Learned estimates of DFT results (not simulated directly)

[ML-r2SCAN meta-GGA] La4Al (P2_1/c, monoclinic): cohesive energy = 4.04 eV atom⁻¹
[ML-r2SCAN meta-GGA] HfZr2CdCo4Ru3 (P4/mmm, tetragonal): cohesive energy = 5.39 eV atom⁻¹
[ML-r2SCAN meta-GGA] NiAu2 (C2/m, monoclinic): cohesive energy = 3.76 eV atom⁻¹
[ML-r2SCAN meta-GGA] NbFe7Ge10 (Pmmm, orthorhombic): cohesive energy = 4.28 eV atom⁻¹
[ML-r2SCAN meta-GGA] Mg3IrPd2Hf3 (P-62m, hexagonal): cohesive energy = 4.98 eV atom⁻¹
[ML-r2SCAN meta-GGA] Sc20ZnCu3Ni24 (Immm, orthorhombic): cohesive energy = 4.70 eV atom⁻¹
[ML-r2SCAN meta-GGA] PdAl3 (P6_3/mmc, hexagonal): cohesive energy = 4.17 eV atom⁻¹
[ML-r2SCAN+rVV10] Be2AlTaP4 (P-62m, hexagonal): cohesive energy = 4.66 eV atom⁻¹
[ML-r2SCAN meta-GGA] MgMn6Ru7 (R-3, rhombohedral): cohesive energy = 4.72 eV atom⁻¹
[ML-r2SCAN meta-GGA] Ba9Ca3NiGe8 (P2_1/m, monoclinic): cohesive energy = 3.52 eV atom⁻¹
[ML-r2SCAN meta-GGA] Y2Si6Ni9B3 (Fm-3m, cubic): cohesive energy = 5.44 eV atom⁻¹
[ML-r2SCAN meta-GGA] Ce5AgSn3 (Pbcn, orthorhombic): cohesive energy = 4.29 eV atom⁻¹
[ML-r2SCAN+rVV10] Ba3Sr2CaSn3S9 (Cm): cohesive energy = 4.62 eV atom⁻¹
[ML-r2SCAN meta-GGA] La2SmAlO6 (C2/m): cohesive energy = 6.90 eV atom⁻¹
[ML-r2SCAN+rVV10] ordered Cd0.8Hg0.2S (R3m, rhombohedral): cohesive energy = 2.77 eV atom⁻¹
[ML-r2SCAN meta-GGA] Sc8PdAg2 (C2/m): cohesive energy = 4.09 eV atom⁻¹
[ML-r2SCAN+rVV10] Ba3BeTe4 (P-43m, cubic): cohesive energy = 3.98 eV atom⁻¹
[ML-r2SCAN meta-GGA] Ti6OS (C2/m, monoclinic): cohesive energy = 5.41 eV atom⁻¹
[ML-r2SCAN+rVV10] K4La3YS8 (R-3m, rhombohedral): cohesive energy = 5.05 eV atom⁻¹
[ML-r2SCAN meta-GGA] Sc3Mn20P6 (Fm-3m, cubic): cohesive energy = 3.78 eV atom⁻¹
[ML-r2SCAN meta-GGA] Ag2Pt3Sb (Cmmm): cohesive energy = 4.35 eV atom⁻¹
[ML-r2SCAN+rVV10] ditantalum silicide (Ta2Si) (I4/mcm, tetragonal): cohesive energy = 7.66 eV atom⁻¹
[ML-r2SCAN meta-GGA] HfTiRuRh (P1, triclinic): cohesive energy = 6.50 eV atom⁻¹
[ML-r2SCAN meta-GGA] P3Ag5 (Fdd2, orthorhombic): cohesive energy = 2.97 eV atom⁻¹